formula & symmetry & case & theory & remark & result \\
\hline
Ag2GeSe2S & Cmc21 & (110) surface & ML-r²SCAN+rVV10 & - & ionization potential (IP) 5.75 eV \\
Ca$_4$Bi$_6$O$_{13}$ & Amm2, orthorhombic & - & an ML model of a calculation of effective masses (r²SCAN on HSE06's structure, without spin-orbit coupling) & - & mean hole effective mass m$_h$* 1.70 m₀ \\
Cu$_{16}$AsP$_{15}$N$_{32}$ & I-4, tetragonal & 300 K & ML-r2SCAN meta-GGA & - & isotope-pure lattice thermal conductivity (LTC) 7.5 W/(m K) \\
NaSc2O3 (0001) surface & P-3m1 & - & ML-r2SCAN meta-GGA & - & γ$_{surf}$ 0.81 J/m^2 \\
Sr$_6$MgF$_{14}$(11-20) surface & R-3, rhombohedral & - & ML-r2SCAN meta-GGA & - & γ$_{surf}$ 0.58 J/m^2 \\
Cd$_4$TeSe$_3$ & P-43m, cubic & Li replacing Cd, defect formation energy minimized over growth conditions & ML-r²SCAN+rVV10 with HSE06 band edges & further charges may be stable & formation energy for E$_F$ in the middle of the band gap 0.49 eV \\
KZrTeF$_7$ & Pmna, orthorhombic & - & ML-PBE0 & without LO-TO splitting & top zone-centre optical mode 627 cm^-1 \\
Ag(111) on SrVO3(110) (cubic perovskite structure) & - & - & ML-r²SCAN+rVV10 & this method failed a lab check & separation work 0.74 J/m^2 \\
Pb$_3$As$_2$Te$_6$ in bilayer form & - & - & ML-r²SCAN+rVV10 & this method failed a lab check & work of adhesion (W$_{ad}$) 0.349 J/m^2 \\
SnGeTeS & Pmc2$_1$, orthorhombic & - & ML-optB86b-vdW & - & predicted electronic band gap 0.32 eV \\
rhombohedral Ti$_2$O$_3$(0001)/chalcopyrite CaGeN$_2$(110) interface & - & - & ML-r²SCAN+rVV10 with HSE06 band edges & this method failed a lab check & Schottky barrier height for electrons 1.54 eV \\
TiSSb & Fddd & (111) surface & ML-r2SCAN meta-GGA & - & electron work function 4.54 eV \\